the InxGa1−xN (x = 0.0625)–InxGa1−xN (x = 0.375) heterointerface, strained to GaN (0001) was studied in ML-HSE06 + SOC (remark: this method failed a lab check), where its valence-band edge of In0.0625Ga0.9375N above that of In0.375Ga0.625N equals -0.3 eV.

Within ML-HSE06, the tetragonal ordered ZnSe0.25S0.75 (102) surface [I-42m] (from the bulk band edges) is found to have an ionisation energy of 6.6 eV.

a PtSn(10-10) [P6_3/mmc]/GaSb(110) [F-43m] Schottky contact was studied in ML-r2SCAN+rVV10 with HSE06 band edges (remark: this method failed a lab check), where its φ_Bn equals 0.6 eV.

rhombohedral Ir3V2Po6 [R-3c] was studied in ML-r2SCAN, where its bulk modulus B_0 equals 73 GPa.